{"formula": "hexagonal titanium gallium antimonide (Ti10Ga3Sb3)", "sg": "P-62m", "xc": "ML-r2SCAN", "ε2 at 5 eV excluding the intraband (Drude) term": 11}
{"formula": "NdAg3As", "sg": "Cmme", "xc": "ML-r2SCAN+rVV10", "ε2 at 5 eV excluding the intraband (Drude) term": 6.7}
{"formula": "trigonal SrRhAgTa intermetallic", "sg": "P3m1", "xc": "ML-r2SCAN", "ε2 at 5 eV excluding the intraband (Drude) term": 5.7}
{"formula": "TiW7", "sg": "P4/mmm", "xc": "ML-r2SCAN", "ε2 at 5 eV excluding the intraband (Drude) term": 22}
{"formula": "cubic ScCu4In intermetallic", "sg": "F-43m", "xc": "ML-r2SCAN", "ε2 at 5 eV excluding the intraband (Drude) term": 7.5}
{"formula": "tetragonal Au6Ge8Pd6Pt3Ru3Si4", "sg": "P-4m2", "xc": "ML-r2SCAN", "ε2 at 5 eV excluding the intraband (Drude) term": 9}
{"formula": "trigonal gold tin antimonide (AuSn4Sb3)", "sg": "P-3m1", "xc": "ML-r2SCAN+rVV10", "ε2 at 5 eV excluding the intraband (Drude) term": 4.5}
{"formula": "monoclinic Ca2NiAl6 intermetallic", "sg": "P21/c", "xc": "ML-r2SCAN", "ε2 at 5 eV excluding the intraband (Drude) term": 5.3}
{"formula": "tetragonal indium carbide (In3C2)", "sg": "P4/mmm", "xc": "ML-r2SCAN", "ε2 at 5 eV excluding the intraband (Drude) term": 5.9}
{"formula": "cubic Sc4La7Sn6 intermetallic", "sg": "Im-3m", "xc": "ML-r2SCAN", "ε2 at 5 eV excluding the intraband (Drude) term": 8.0}
{"formula": "monoclinic Ba3Sc4In7 intermetallic", "sg": "C2/m", "xc": "ML-r2SCAN", "ε2 at 5 eV excluding the intraband (Drude) term": 5.7}
{"formula": "Y4Ni2AuGa", "sg": "R-3m", "xc": "ML-r2SCAN", "ε2 at 5 eV excluding the intraband (Drude) term": 7.7}
{"formula": "trigonal barium lanthanum palladium arsenide (BaLaPd2As2)", "sg": "P-3m1", "xc": "ML-r2SCAN", "ε2 at 5 eV excluding the intraband (Drude) term": 7.0}
{"formula": "LaMgAlPt", "sg": "Cmcm", "xc": "ML-r2SCAN", "ε2 at 5 eV excluding the intraband (Drude) term": 7.1}
{"formula": "tetragonal ordered MgIn4.5Ga0.5", "sg": "P4/mmm", "xc": "ML-r2SCAN", "ε2 at 5 eV excluding the intraband (Drude) term": 0.9}
{"formula": "BeLa4Y3S8", "sg": "R-3m", "xc": "ML-r2SCAN+rVV10", "ε2 at 5 eV excluding the intraband (Drude) term": 4.5}